Surrogate-model predictions

According to ML-estimated r²SCAN+rVV10, orthorhombic V3B4 (001)/orthorhombic Ag2GeS3 (100) (remark: this method failed a lab check: work of separation) has an ideal work of separation of 2.29 J m⁻².
According to ML-estimated r²SCAN+rVV10, the VSi2 (0001) (C40 structure)–Al3Sc (111) interface (remark: this method has passed no lab check, and failed one on pairs that react) has an ideal work of separation of 2.85 J m⁻².